InKMgP2(11-3) in C2/m, from the bulk band edges / ML-HSE06 hybrid DFT / ionisation energy 4.3 eV
hexagonal K3Sb(0001)/monoclinic BiVO4(11-1) heterostructure, coincidence cell 2 / ML-r2SCAN+rVV10 with HSE06 band edges / VBO (film relative to the substrate) 2.6 eV